{"formula": "a-Ge–As–S (32 at.% Ge, 19 at.% As and 49 at.% S)", "xc": "ML-HSE06", "remark": "a learned potential made the glass", "estimated band gap excluding tail states [eV]": 2.27}
{"formula": "a-SiTiLaOx (Si:Ti:La = 64:32:4)", "xc": "ML-r²SCAN", "remark": "a learned potential made the glass", "estimated band gap including tail states [eV]": 3.36}
{"formula": "a-TiAlSiOx (Ti:Al:Si = 40:36:24)", "xc": "ML-HSE06", "remark": "a learned potential made the glass", "estimated band gap including tail states [eV]": 4.28}
{"formula": "a-Si-Sr-O-N (cation ratio Si:Sr = 92:8, N/(N+O) = 0.27)", "xc": "ML-HSE06", "remark": "a learned potential made the glass", "estimated band gap including tail states [eV]": 4.52}
{"formula": "amorphous Ge52Se31S17", "xc": "ML-r²SCAN+D3", "remark": "a learned potential made the glass", "estimated band gap excluding tail states [eV]": 1.48}
{"formula": "a-Si-Sc-Al-O-N (cation ratio Si:Sc:Al = 65:26:9, N/(N+O) = 0.21)", "xc": "ML-r²SCAN", "remark": "a learned potential made the glass", "estimated band gap including tail states [eV]": 3.36}
{"formula": "amorphous Ge25S4Ga10Se61", "xc": "ML-r²SCAN+D3", "remark": "a learned potential made the glass", "estimated band gap excluding tail states [eV]": 1.67}
{"formula": "a-Ga-La-Al-O-N (cation ratio Ga:La:Al = 71:20:9, N/(N+O) = 0.21)", "xc": "ML-HSE06", "remark": "a learned potential made the glass", "estimated band gap including tail states [eV]": 3.67}
{"formula": "a-SiTaAlOx (Si:Ta:Al = 72:14:14)", "xc": "ML-HSE06", "remark": "a learned potential made the glass", "estimated band gap including tail states [eV]": 5.13}
{"formula": "amorphous Sb39La38Mg23 oxynitride with 34% N", "xc": "ML-HSE06", "remark": "a learned potential made the glass", "estimated band gap including tail states [eV]": 3.11}
{"formula": "a-Si-Al-Sr-O-N (cation ratio Si:Al:Sr = 71:17:12, N/(N+O) = 0.08)", "xc": "ML-HSE06", "remark": "a learned potential made the glass", "estimated band gap including tail states [eV]": 4.98}
{"formula": "a-Ge–Si–As–Se–S (20 at.% Ge, 12 at.% Si, 13 at.% As, 25 at.% Se and 30 at.% S)", "xc": "ML-HSE06", "remark": "a learned potential made the glass", "estimated band gap excluding tail states [eV]": 2.41}
{"formula": "amorphous Ge33Ga16Se34S17", "xc": "ML-HSE06", "remark": "a learned potential made the glass", "estimated band gap excluding tail states [eV]": 2.06}
{"formula": "a-SiAlTiOx (Si:Al:Ti = 72:25:3)", "xc": "ML-HSE06", "remark": "a learned potential made the glass", "estimated band gap including tail states [eV]": 5.00}
{"formula": "a-Ga–Ge–As–S (5 at.% Ga, 8 at.% Ge, 51 at.% As and 36 at.% S)", "xc": "ML-HSE06", "remark": "a learned potential made the glass", "estimated band gap excluding tail states [eV]": 2.07}
{"formula": "a-GeSrLaOx (Ge:Sr:La = 63:27:10)", "xc": "ML-r²SCAN", "remark": "a learned potential made the glass", "estimated band gap including tail states [eV]": 3.71}